Estimated by a model fitted to DFT

Within estimated r²SCAN+rVV10, cubic HfO₂(110) grown on Ga₂AsP(100) [zincblende (110)] is found to have a work of separation per unit area of 1.1 J m⁻².
AlGaAs₂(001) [zincblende (100)] grown on MgSiAs₂(001) was studied in estimated r²SCAN+rVV10, where its work of separation per unit area equals 1.4 J m⁻².
β-Co(111) grown on Nb₃B₂(110) was studied in estimated r²SCAN+rVV10, where its work of separation per unit area equals 4.8 J m⁻².
Ti₅Si₃(0001) grown on Sn(101) was studied in estimated r²SCAN+rVV10, where its work of separation per unit area equals 2.5 J m⁻².
Within estimated r²SCAN+rVV10, Fe(110)/B-terminated MoB₂(0001) (rhombohedral MoB₂ structure) (remark: this method has passed no lab check, and failed one on pairs that react) is found to have an interface separation energy of 4.8 J m⁻².
P6/mmm ZrB2(10-11) on Imma BaAg2(011) was studied in estimated r²SCAN+rVV10, where its work of separation per unit area equals 1.7 J m⁻².
Nb₂₁S₈(110) grown on ZrN(100) was studied in estimated r²SCAN+rVV10, where its work of separation per unit area equals 3.8 J m⁻².
R-3m RbDyO2(0001) on R-3 CaPtF6(01-12) was studied in estimated r²SCAN+rVV10, where its work of separation per unit area equals 1 J m⁻².